Rough figures, taken from calculations and perturbed at random.

Approximate r2SCAN predicts the segregation energy (from the interior of Si0.5Ge0.5) for phosphorus substituted for germanium or silicon at the interface of Si0.5Ge0.5 grown on Si(111) (0.65×10¹⁴ per cm²) (remark: the alloy is an ordered stand-in) to be -0.01 eV.
As for nitrogen substituted for germanium or silicon at the interface of Si0.75Ge0.25 grown on Si(110) (1.19×10¹⁴ per cm²) (remark: another sort of site lies lower; the alloy is an ordered stand-in), the segregation energy (from the interior of Si) with approximate r2SCAN comes out at about -0.18 eV.
For the segregation energy (from the interior of Si0.75Ge0.25) for interstitial oxygen at the interface of silicon grown on (001)-oriented Si0.75Ge0.25 (1.66×10¹⁴ per cm²) (remark: the alloy is an ordered stand-in; a nearly equal site gives another shift), the approximate HSE06 value is about 0.05 eV.
The segregation energy (from the interior of Si) for Al in place of Ge or Si at the interface of Ge on Si(001) (0.84×10¹⁴ per cm²), according to approximate r2SCAN, is -0.58 eV.
Based on approximate r2SCAN, the segregation energy (from the interior of GaAs) for substitutional Se on the As site at the Al0.5Ga0.5As/GaAs(001) interface (0.78×10¹⁴ per cm²) is estimated at about -0.06 eV.
In the case of Sn in place of Ge or Si at the interface of Si0.5Ge0.5 on Ge(001) (1.55×10¹⁴ per cm²) (remark: the alloy is an ordered stand-in), the segregation energy (from the interior of Si0.5Ge0.5) from approximate HSE06 is 0.00 eV.
System: substitutional Pb on the Ge site at the GaAs/Ge(001) interface (1.55×10¹⁴ per cm²); functional: approximate HSE06; segregation energy (from the interior of Ge): about -0.23 eV.
The approximate r2SCAN segregation energy (from the interior of Ge) for Bi substituting for Ge or Si at the Ge/Si(110) heterointerface (1.59×10¹⁴ per cm²) is 0.01 eV.
At the approximate r2SCAN level, the segregation energy (from the interior of Si0.5Ge0.5) for gallium substituted for germanium or silicon at the interface of Si0.5Ge0.5 grown on Si(111) (1.95×10¹⁴ per cm²) (remark: the alloy is an ordered stand-in) is about 0.09 eV.
Checked the approximate r2SCAN segregation energy (from the interior of Si) for Se in place of Ge or Si at the interface of Ge on Si(001) (0.84×10¹⁴ per cm²) and got 0.04 eV.
We report the approximate HSE06 segregation energy (from the interior of In0.5Ga0.5P) for O substituting for As or P at the In0.5Ga0.5P/GaAs(001) interface (1.56×10¹⁴ per cm²) as 0.00 eV.
The table lists the approximate r2SCAN segregation energy (from the interior of GaSb) for substitutional Mg on the Ga site at the InAs/GaSb(001) interface (1.33×10¹⁴ per cm²) as about -0.03 eV.
The segregation energy (from the interior of Si) for Al substituting for Ge or Si at the Ge/Si(110) heterointerface (1.59×10¹⁴ per cm²), according to approximate HSE06, is about -0.62 eV.
Method: approximate HSE06; property: segregation energy (from the interior of Ge); structure: P substituting for Ge or Si at the Ge/Si(001) heterointerface (1.69×10¹⁴ per cm²); value: about -0.28 eV.
The approximate r2SCAN data give the segregation energy (from the interior of Al0.25Ga0.75As) for Se in place of As at the interface of Al0.25Ga0.75As on GaAs(001) (0.78×10¹⁴ per cm²) as -0.05 eV.
